## two-layer ZrSeTe slab
ML-r2SCAN+rVV10 results
remark: this method failed a lab check
separation energy per unit area: 0.300 J m⁻²

## two-layer OsSe2 slab
ML-r2SCAN+rVV10 results
remark: this method failed a lab check
separation energy per unit area: 0.443 J m⁻²